Estimates, from a fitted model

Columns: ML-estimated Debye temperature θ_D [K]; ML-estimated formation energy [eV atom⁻¹]; ML-estimated Young modulus [GPa]; ML-estimated linear thermal expansion coefficient [10⁻⁶ K⁻¹]
ZnCu<sub>3</sub>Se<sub>4</sub> (P-43m, #215): 231 -0.34 52 9.3
Ba<sub>7</sub>Al<sub>4</sub>As<sub>9</sub>: 230 -1.12 61 12.7
Na<sub>10</sub>O<sub>6</sub>Ge<sub>3</sub>: 351 -1.39 49.6 24.6
CaCoGe<sub>2</sub>: 340 -0.49 111 14.7
CaAgPO<sub>4</sub> (Pnma, #62): 406 -2.49 92 12.3
Ce0.99Dy0.01: 134 -0.08 30.4 6.6
GdAu<sub>0.94</sub>Pd<sub>0.06</sub>Bi: 179 -0.76 85 12.9
CaPtBi: 190 -0.83 80 14.9
Mo<sub>2</sub>PbYb: 206 -0.07 122 11.2
YbCoO<sub>2</sub>: 354 -2.49 161 10.2
Rh15P2S15: 347 -0.49 150 9.4
ScAsSe: 335 -1.36 122 13.5
Ba<sub>3</sub>B<sub>3</sub>IrN<sub>3</sub>: 274 -1.00 86 12.1
ZnGaCuSe<sub>3</sub>: 264 -0.68 78 9.5
HfIrGe: 288 -0.92 238 9.1
PrTiNbVRh: 230 -0.28 92 8.7